Estimated by a model fitted to DFT

## wurtzite GaN (P63mc), interstitial Li next to interstitial Li
surrogate HSE06 results
pair binding energy (energy cost of separating the pair) for neutral defects: -0.29 eV

## ZnTe, complex formed by the vanadium interstitial and a substitutional La impurity at the Zn site
surrogate HSE06 results
remark: shallow levels aren't counted
(+/0) CTL below the CBM: 0.44 eV